According to ML-r²SCAN+rVV10, tetragonal AgLa₂N₄ [P-4m2] has a DFT+SOC formation energy of -0.70 eV atom⁻¹.
At the ML-r²SCAN+rVV10 level, monoclinic Rh₂TaS₆ [C2/m] shows a DFT+SOC formation energy of -0.73 eV atom⁻¹.
According to ML-DFT-r2SCAN, BaCa3Cu [Pm-3m] has a DFT+SOC formation energy of -0.05 eV atom⁻¹.
At the ML-DFT-r2SCAN level, tetragonal TaTi₂Zr [P4/mmm] shows a DFT+SOC formation energy of 0.04 eV atom⁻¹.
At the ML-DFT-r2SCAN level, orthorhombic Pd₅RbSb₃ [Cmcm] shows a DFT+SOC formation energy of -0.52 eV atom⁻¹.
According to ML-r²SCAN+rVV10, tetragonal BiZnRaF [P4/nmm] has a DFT+SOC formation energy of -1.80 eV atom⁻¹.
According to ML-DFT-r2SCAN, AuOsSi [P4/nmm] has a DFT+SOC formation energy of -0.16 eV atom⁻¹.
At the ML-DFT-r2SCAN level, Zr5RuAl4 [P4/mmm] shows a DFT+SOC formation energy of -0.45 eV atom⁻¹.
At the ML-r²SCAN+rVV10 level, tetragonal ZnMgSiTeSe₃ [I-4] shows a DFT+SOC formation energy of -0.79 eV atom⁻¹.
According to ML-DFT-r2SCAN, PbAl5S8 [C2/m] has a DFT+SOC formation energy of -1.09 eV atom⁻¹.
According to ML-DFT-r2SCAN, C3Rh2Mn [P4/mmm] has a DFT+SOC formation energy of 0.15 eV atom⁻¹.
At the ML-DFT-r2SCAN level, monoclinic Fe₃NiY₆ [P2₁/c] shows a DFT+SOC formation energy of -0.01 eV atom⁻¹.